None of the values below was calculated or measured; each is a machine-learned estimate of what the named method would yield. Some random noise has been added.

Evaluating the total association energy (energy released when the vacancy and all dopants come together, all species neutral) for a vacancy with three Zn and one C on neighbouring lattice sites in Si with ML-predicted HSE06 gives 5.43 eV.
In ML-predicted HSE06, the interstitial detachment energy (cost of moving the added interstitial far from the cluster, all species neutral) associated with a single Zn interstitial added to a vacancy decorated with three As on adjacent substitutional sites in diamond cubic silicon is about 4.42 eV.
For a system consisting of Fe on Si's site next to Fe on Si's site in zinc-blende SiGe (F-43m, an ordered alloy), the ML-predicted HSE06 binding energy for neutral pair from neutral constituents (> 0 is attractive) is -0.1 eV.
Turning to the Al(Si)–B(Si) pair in silicon-I, the ML-predicted HSE06 binding energy (positive if they attract) (between neutral defects) amounts to about -0.2 eV.
The short answer is that the ML-predicted HSE06 trap binding energy (last interstitial only, all species neutral, positive if trapped) for interstitial H held at a dopant-vacancy complex of composition Ga2V in α-Ge is 2.5 eV.
At the ML-predicted HSE06 level, the stepwise interstitial binding energy for the Sn4V complex in diamond-cubic germanium (Fd-3m, no. 227) after capturing the Cu_i defect (remark: all defects neutral) is about 2.0 eV.
